an ML model of a dielectric-dependent hybrid+SOC gives the junction between KNb$_{0.25}$Sb$_{0.75}$O$_3$ and YInO$_3$ on a (001) AgNbO$_3$ substrate (remark: this method failed a lab check) a band offset VBM(KNb$_{0.25}$Sb$_{0.75}$O$_3$) − VBM(YInO$_3$) of -0.76 eV.
ML-r²SCAN+rVV10 predicts that P-1 In4Sn3O12(001) on Pm-3n Nb3Sn(100) (remark: this method failed a lab check) has a work of separation W$_{sep}$ of 3.71 J/m^2.
ML-r²SCAN+rVV10 predicts that non-crystalline (TiO$_2$)$_{0.7}$(Ta$_2$O$_5$)$_{0.111}$(HfO$_2$)$_{0.189}$ (remark: a learned potential made the glass) has a tensile modulus of 119 GPa.
ML-DFT (LDA) predicts that monoclinic Ba8Tm3CuSi4 (space group P21/c) has a shear modulus of elasticity of 12.7 GPa.